Bi3O2S3 (I4/mmm), (118) facet, from the bulk band edges | ML-HSE06 hybrid DFT | ionisation energy 4.74 eV
monolayer SnSe2/NbN(100) interface | ML-r2SCAN+rVV10 with HSE06 band edges (remark: this method failed a lab check) | electron injection barrier 0.02 eV
Ta2Si–GaP(110) interface | ML-r2SCAN meta-GGA | interfacial energy γ 1.26 J m-2
Ge4Si5O18 (C2/c), (103) facet | ML-r2SCAN meta-GGA | ionisation energy 7.71 eV